Estimated by a model fitted to DFT

* 4H-SiC, B at a Si site paired with an extra, interstitial N atom: ML-predicted HSE06 E_B (neutral) 2.94 eV
* InGaZnO4 [P2/m], Al-on-In substitution with a single Ti atom replacing Zn as its nearest neighbour, an ordered alloy: ML-HSE06 binding energy for all-neutral constituents 0.07 eV
* monoclinic ZrO2, Ba_Zr substitutional defect paired with Sr occupying one Zr site at nearest-neighbour distance: surrogate HSE06 reaction energy gain for Ba_Zr(0) + Sr_Zr(0) → Ba_Zr–Sr_Zr(0) 1.54 eV
* wurtzite AlN [P63mc], H_i defect paired with substitutional As on the N site at nearest-neighbour distance: ML-estimated HSE06 binding energy in the neutral charge state 0.44 eV
* diamond cubic Si [Fd-3m], Ag_Si substitution paired with a V_Si vacancy: surrogate HSE06 binding energy evaluated at the conduction band's bottom 2.84 eV
* monoclinic HfO2 [P21/c], one Ag atom in place of a host Hf atom next to one Lu atom in place of a host Hf atom: surrogate HSE06 binding energy for all-neutral constituents 0.83 eV
* α-Al2O3, O interstitial beside C substituting for O: surrogate HSE06 binding energy of the pair in charge state +1 3.76 eV
* wurtzite GaN, phosphorus on the gallium site paired with sulfur substituting for nitrogen: ML-estimated HSE06 fixed-charge binding energy (q = +1) 0.91 eV